- Fe$_{7}$Nb$_{2}$Zr$_{4}$ in R$\bar{3}$m, no. 166: ML-DFT (r2SCAN) ρ(300 K) 62 uOhm cm
- Hf$_{6}$N$_{5}$ in C2/m, no. 12: ML-DFT-PBEsol ρ(300 K) 35.4 uOhm cm